Surrogate-model predictions

Calculations on interstitial nitrogen beside an extra, interstitial beryllium atom in alpha-Al2O3 in R-3c with ML-predicted HSE06 yield a binding energy with the Fermi level at the conduction band's bottom of 0.91 eV.
Calculations on a nearest-neighbor pair of W at a Hf site and C at an O site in monoclinic HfO2 with ML-HSE06 yield a binding energy of the +4 complex of 0.51 eV.
With estimated HSE06, we obtain for Ga on C's site next to interstitial H in β-SiC an association energy for Ga_C(+1) + H_i(+1) → Ga_C–H_i(+2) of 0.41 eV.
With ML-estimated HSE06, we obtain for B on Ga's site next to Lu on Ga's site in wurtzite GaN a binding energy (positive if they attract) (B_Ga(+1) + Lu_Ga(0) → B_Ga–Lu_Ga(+1)) of 0.56 eV.